Crystal & Functional & Valence band offset (SrY$_2$O$_4$ relative to Li$_2$AgSb) [eV] \\
\hline
SrY$_2$O$_4$(100) on Li$_2$AgSb(100), lattice match 3 & ML-r²SCAN+rVV10 with HSE06 band edges & -4.11 \\